Rough figures, taken from calculations and perturbed at random

approximate HSE06 hybrid DFT run on alpha-quartz SiO₂, (Sn_Si + C_O) complex (remark: C_O–Sn_Si(+3) may not be converged; C_O–Sn_Si(+2) may not be converged; the host may rearrange around C_O–Sn_Si(+2)) finished: transition level above valence band (+3/+2) = 0.25 eV
approximate HSE06 hybrid DFT run on wurtzite AlN [P63mc], Mg on Al's site next to Zn on Al's site finished: transition level above valence band (+1/0) = -0.03 eV
approximate HSE06 hybrid DFT run on monoclinic ZrO₂, (V_O + Ca_Zr) complex finished: transition level above valence band (0/-1) = 3.77 eV
approximate HSE06 hybrid DFT run on alpha-Al₂O₃, Hᵢ center finished: transition level above valence band (+1/-1) = 5.43 eV